Output of a DFT surrogate for known or invented materials (not simulated directly):

ML-r²SCAN run on NaInF3 (C2/m, #12) finished: hole mass = 2.5 m_e